formula; symmetry; method; result
LuIr₂ (111)/Bi₄Se₃ (0001); -; ML-r²SCAN+rVV10; contact potential -0.8 eV
Cr1 Cu1 O6 Sr2; P-1; ML-r²SCAN+U; density 4.8 g/cm³
Ba1 Li2 Nd2 O12; Fmm2; ML-r2SCAN meta-GGA; highest polar longitudinal frequency 1060 cm-1
barium selenite; Pnma; ML-r2SCAN meta-GGA; strongest infrared line 707 cm-1